Output of a DFT surrogate for possibly hypothetical materials (not simulated directly):

CaGe2 on 6H-SiC(0001) by ML-r2SCAN -> interface energy 1.49 J/m^2
Pt2Si/AlAs(110) Schottky contact by ML-r2SCAN -> interface energy 0.67 J/m^2
TaNi3/Si(111) Schottky contact, with interfacial Se by ML-r2SCAN -> interface energy 0.21 J/m^2
LaIr2/InGaAs2(110) Schottky contact by ML-r2SCAN -> interface energy 0.14 J/m^2
ScRu/InGaAs2(001) Schottky contact by ML-r2SCAN -> interface energy -0.54 J/m^2
GdSi/AlGaN2(10-10) Schottky contact by ML-r2SCAN -> interface energy 0.83 J/m^2
Lu5Si3/Si(111) Schottky contact, with interfacial Mo by ML-r2SCAN -> interface energy 0.68 J/m^2
Ni3Sn4/Ga2AsP(110) Schottky contact by ML-r2SCAN -> interface energy 0.91 J/m^2
ZrNi2Ga on BP(001) by ML-r2SCAN -> interface energy 0.77 J/m^2
Ti2N/GaP(001) Schottky contact by ML-r2SCAN -> interface energy 0.75 J/m^2
Ti3Ga on 4H-SiC(000-1) by ML-r2SCAN -> interface energy 0.38 J/m^2
Zr5Si3/InP(110) Schottky contact by ML-r2SCAN -> interface energy -0.07 J/m^2
HfRu/Si(001) Schottky contact by ML-r2SCAN -> interface energy 0.97 J/m^2
Sc5Si3/AlGaN2(0001) Schottky contact by ML-r2SCAN -> interface energy -0.57 J/m^2
TiOs/GaN(000-1) Schottky contact by ML-r2SCAN -> interface energy 2.05 J/m^2
Tm/GaAs(001) Schottky contact by ML-r2SCAN -> interface energy -3.58 J/m^2
ScNi5/Si(001) Schottky contact, with interfacial Mg by ML-r2SCAN -> interface energy -0.77 J/m^2
FeB4 on GaAs(110) by ML-r2SCAN -> interface energy 1.81 J/m^2
V2B3 on Si(001), with segregated Ge by ML-r2SCAN -> interface energy 1.80 J/m^2
Mo3S4/GaSb(110) Schottky contact by ML-r2SCAN -> interface energy 0.49 J/m^2
PtSn2/AlAs(110) Schottky contact by ML-r2SCAN -> interface energy 0.85 J/m^2
ZrNi2Ga on ZnSe(110) by ML-r2SCAN -> interface energy 0.15 J/m^2
VN/GaN(000-1) Schottky contact by ML-r2SCAN -> interface energy 1.08 J/m^2
TiRu/4H-SiC(0001) Schottky contact by ML-r2SCAN -> interface energy 2.34 J/m^2
Ho/ZnSe(110) Schottky contact by ML-r2SCAN -> interface energy -3.62 J/m^2
ScRh3 on ZnO(10-10) by ML-r2SCAN -> interface energy -0.93 J/m^2
Mg/AlAs(001) Schottky contact by ML-r2SCAN -> interface energy 0.09 J/m^2
HfSi/β-Ga2O3(100) Schottky contact by ML-r2SCAN -> interface energy -1.94 J/m^2
Ti2Pd3/InGaP2(001) Schottky contact by ML-r2SCAN -> interface energy -0.02 J/m^2
Nb3Os/CdSe(0001) Schottky contact by ML-r2SCAN -> interface energy 0.54 J/m^2
HfW2 on InP(110) by ML-r2SCAN -> interface energy 0.24 J/m^2
FeGe on 3C-SiC(001) by ML-r2SCAN -> interface energy 2.20 J/m^2